Machine-learning estimates, not calculations

| formula | space group | system | method | remark | result |
|---|---|---|---|---|---|
| ZnTe | - | As substituting Te and migrating via a Te vacancy in charge state +1, zinc-blende | ML-r2SCAN | - | migration enthalpy 1.58 eV |
| 3C-SiC | - | B_Si-F_i complex | estimated HSE06 | shallow levels aren't counted | transition level below conduction band (0/-2) 0.16 eV |
| TiO2 | P42/mnm | interstitial Sc in the +3 charge state, rutile | ML-predicted r2SCAN | - | energy barrier for diffusion (excluding formation) 0.86 eV |
| wurtzite GaN | - | substitutional Hf on the Ga sublattice next to Hf in place of one Ga atom | ML-estimated HSE06 | shallow levels aren't counted | transition level above valence band (+2/+1) 2.99 eV |
| Ge-I | - | complex of a Bi atom occupying a Ge site and an O_Ge substitution | estimated HSE06 | - | binding energy (positive if they attract) (Fermi level at the conduction band's bottom) 1.61 eV |
| CaF2 | - | -2 state of Si on the Ca site paired with a Ca vacancy, fluorite-type | ML-r2SCAN | - | rate-limiting migration barrier 1.81 eV |
| θ-Al2O3 | - | Si on Al's site next to Zr on Al's site | ML-predicted HSE06 | shallow levels aren't counted | thermodynamic 0/-1 level above the valence band 6.17 eV |
| In0.5Ga0.5As, with In and Ga in alternate (001) planes (the real alloy is mostly random) | - | Be on Ga's site next to Sc on Ga's site | ML-predicted HSE06 | - | complex binding energy, Be_Ga(-1) + Sc_Ga(0) → Be_Ga–Sc_Ga(-1) 0.03 eV |
| Y3Al5O12 | Ia-3d | carbon migration by the interstitial mechanism, garnet, charge +4 | ML-predicted HSE06 | - | kinetic barrier to long-range diffusion 1.47 eV |
| polar orthorhombic HfO2 | - | Si on Hf's site next to interstitial Mn | estimated HSE06 | shallow levels aren't counted | +4/+3 level, VBM-referenced 1.6 eV |
| zinc-blende GaAs | - | nearest-neighbour configuration of one Sr atom in place of a host Ga atom and substitutional Zn on the Ga site | ML-estimated HSE06 | shallow levels aren't counted | transition level below conduction band (0/-1) 1.08 eV |
| 2H-WSe2 | - | Na_W-Sn_W pair | ML-estimated HSE06 | - | binding energy of the neutral pair 0.9 eV |
| β-Ga2O3 | - | K_i interstitial beside the O vacancy | ML-estimated HSE06 | shallow levels aren't counted | ε(+3/+1) − E_V 2.4 eV |
| silicon | - | Be_Si-O_i complex | estimated HSE06 | - | binding energy (positive if they attract) (Fermi level at the conduction band's bottom) 0.17 eV |
| SnO2 | - | diffusing Br interstitials in charge state +1, rutile | estimated HSE06 | - | long-range migration barrier 0.58 eV |
| alpha-quartz SiO2 | P3221, no. 154 | As replacing Si next to an interstitial vanadium atom | surrogate hybrid DFT (HSE06) | shallow levels aren't counted | (2+/+) CTL below the CBM 6.19 eV |
| sinoite (Si2N2O) | - | Ca-on-Si substitution directly beside Cu at an interstitial site | estimated HSE06 | shallow levels aren't counted | transition level for -1/-3 relative to the VBM 6.04 eV |
| tetragonal SrTiO3 | I4/mcm | C_i-K_i complex | surrogate HSE06 | - | binding energy of the pair in charge state 0 0.2 eV |
| zinc-blende AlAs | - | molybdenum substituting for aluminum beside a carbon atom occupying an arsenic site | ML-predicted HSE06 | - | fixed-charge binding energy (q = -1) 0.21 eV |
| bixbyite Sc2O3 | - | diffusing Zr interstitials in the +4 charge state | ML-r2SCAN | - | long-range migration barrier 2.37 eV |
| zinc-blende GaP | - | Be on Ga's site next to O on P's site | ML-estimated HSE06 | shallow levels aren't counted | thermodynamic charge transition level (0/-2) from the valence band 1.87 eV |
| hexagonal La2O3 | - | nearest-neighbour configuration of one B atom in place of a host La atom and the Al-on-La substitution | ML-predicted HSE06 | - | reaction energy gain for Al_La(0) + B_La(+1) → Al_La–B_La(+1) 0.39 eV |
| cubic diamond (C) | - | La on the C sublattice and the Ca_C substitutional defect on neighbouring sites | estimated HSE06 | - | binding energy of the pair in charge state +1 7.42 eV |
| wurtzite AlN | - | nearest-neighbour pair of the W-on-Al substitution and the Be-on-Al substitution | surrogate HSE06 | shallow levels aren't counted | thermodynamic +2/+1 level above the valence band 2.12 eV |